crystal, space group, system, functional, remark, result
non-crystalline Y24.1Si16.1O42.4N17.3, -, -, ML-r²SCAN, a learned potential made the glass, static dielectric constant ε_0 14.9
Mo3Sn deposited on a-HfO2, -, -, ML-r²SCAN, a learned potential made the glass, unrelaxed work of adhesion 0.97 J/m²
"Al3Pt deposited on a-HfO2, interfacial oxygen 2 nm⁻²", -, -, ML-r²SCAN, a learned potential made the glass; this method failed a lab check, effective metal work function 3.52 eV
Ca2Sb2O7, Imma, Y replacing Ca (YCa), ML-DD-RSH-CAM, further charges may be stable, transition level ε(+/0) measured from the VBM 5.34 eV
AlSi6, I41/amd, -, ML-r²SCAN, -, predicted electronic band gap 0.00 eV
1L-WSi2N4 in contact with Nb(110), -, -, ML-r²SCAN+rVV10 with HSE06 band edges, this method failed a lab check, n-type barrier height 0.53 eV
K(110) on LaGaO3(010) (orthorhombic perovskite structure), -, -, ML-r²SCAN+rVV10 with HSE06 band edges, -, n-type barrier height 2.01 eV
Cu2GaAl, P4/mmm, (111) slab, ML-r²SCAN, -, specific surface energy 0.87 J/m²
ZrSe3(001)/trigonal La2O3(0001) heterojunction, -, -, ML-r²SCAN+rVV10 with HSE06 band edges, -, barrier height for holes going from ZrSe3 to La2O3 0.41 eV
TiMgN2, P4/mmm, (001) surface, ML-r²SCAN, -, specific surface energy 1.22 J/m²
Hg2Zn3Te5, P-4m2, (100) surface, ML-r²SCAN+rVV10, -, ionization potential (IP) 5.28 eV
R-3m NaErS2(10-14) on P-43m Cu3TaS4(100), -, -, ML-r²SCAN+rVV10 with HSE06 band edges, 4f levels left out, barrier height for holes going from NaErS2 to Cu3TaS4 0.04 eV